Estimates, from a fitted model

Columns: ML-estimated bulk modulus [GPa]; ML-estimated enthalpy of formation ΔH_f [eV atom⁻¹]; ML-estimated Young's modulus [GPa]
Co3 O2 Sm1 | 145 -1.49 162
Sr1 Te2 | 36.4 -1.29 51
Os1 V4 | 229 -0.27 246
Rh3 Si5 Sm2 | 149 -0.97 185
Ge2 O9 Ta1 Y7 | 135 -3.16 166
Ba3 Cr1 O14 Sr8 | 82 -2.93 108
Se2Mo3C0.7N0.3 | 121 -0.37 135
Ba1.95Ti2Mn0.002Fe0.01Co0.987O5.051 | 124 -2.87 166
Al6 Se1 | 69 -0.22 95
As2 Co1 S4 | 27.8 -0.30 40.6
Br6 Ga1 Sb1 | 10.4 -0.84 16.0
EuP12Os4 | 181 -0.63 246
P21/c Ca2InWO6 | 156 -2.67 180
SbMo | 133 -0.07 202
SiNiPbO4 | 84 -2.06 110
Mo1 Ni1 Tb1 (No. 194) | 120 -0.18 102